# Output of a DFT surrogate for materials that may not exist (not calculations)

Calculations on ZnInGa2As3Te (Pc) with ML-HSE06 hybrid DFT yield an estimated electronic band gap of 1.16 eV. With ML-HSE06+D3, we obtain for CdBr2·H2O (C2/m) an estimated electronic band gap of 3.99 eV.